Estimates, from a fitted model

Columns: ML-estimated volume per atom [Å³ per atom]; ML-estimated bulk modulus [GPa]
BaMgAlF7 12.67, 63
K3S12H12Cl 18.04, 12.4
BeHgC4Se4N4 20.7, 12.5
Sc2Mo2N3 11.66, 241
BaV2Co3Br2O10 (space group R-3m, rhombohedral) 14.83, 58
CsPrW2O8 14.87, 93
Ho3Mg0.475Mn0.025SiS7 20.6, 75
CsI3In 45.3, 13.0
ZrPt2Sn 17.77, 167
Co2GeH4O6 8.83, 90
SrSiH6O6 9.32, 45.1
Li2SbSiO5 10.67, 90
Al6Co2Ge4Pt 15.80, 123
B2Te3WSe12 25.8, 23.0
Zr4Cl5 23.3, 45.0
PH10SeCl3O2 13.73, 10.4